Estimates for ideal, clean interfaces

Crystal & Method & Remark & Ideal work of separation (W_sep) [J m-2] \\
\hline
P4/mmm FePt(001)/Pm-3n W(100) junction & surrogate r2SCAN+rVV10 & - & 5.4 \\
Pm-3m MgAu(110) on P63mc CdBr2(0001) & surrogate r2SCAN+rVV10 & this method failed a lab check: work of separation & 0.3 \\
I4/mmm Ba3In2O6(001)/Pnma LaAsTe(100) junction & surrogate r2SCAN+rVV10 & - & 1.1 \\
R-3m Bi(01-12)/P63/mcm Hf5Si3(10-10) junction & surrogate r2SCAN+rVV10 & - & 2.4 \\